Provenance: each value below was estimated by a machine-learned model emulating the named method, and none was calculated or measured. Some random noise has been added.

For the binding energy for bulk 2H-WSe2 with one O atom in place of a host Se atom sitting right next to an interstitial O atom (remark: all defects neutral), the ML-HSE06 value is -0.9 eV.
Method: ML-HSE06; property: neutral-pair binding energy; structure: the 1NN complex of the Zn interstitial with an extra B atom between lattice sites in germanium; value: 1.3 eV.
Density functional theory with ML-HSE06 puts the pair binding energy for orthorhombic Si2N2O with the Hf-on-N substitution sitting right next to C on the N sublattice (remark: all defects neutral) at 1.3 eV.
The ML-HSE06 value of the neutral binding energy (referenced to the two isolated neutral defects, positive if pairing is favoured) for W on the Ge sublattice paired with the In-on-Si substitution at nearest-neighbour distance in SiGe is 1.0 eV.
Our ML-r2SCAN+rVV10 estimate of the film-substrate work of separation (including relaxation, with the impurity remaining on the surface where it is more stable) for the Ba(110)/anti-CdI2-type Ta2C(01-11) interface after the addition of a sheet density of 2.9e14 H atoms per cm² (remark: this method has passed no lab check, and failed one on pairs that react) is 1.48 J/m2.
For the binding energy (neutral pair relative to its separate neutral parts, positive if bound) for one Mg atom in place of a host Al atom paired with interstitial Pd at nearest-neighbour distance in θ-Al2O3, the ML-HSE06 value is about 5.34 eV.
ML-HSE06 puts the attachment energy (one extra neutral interstitial joining a neutral cluster, positive if bound) for the Ta interstitial attached to the vacancy-dopant cluster S4V in silicon at 1.1 eV.
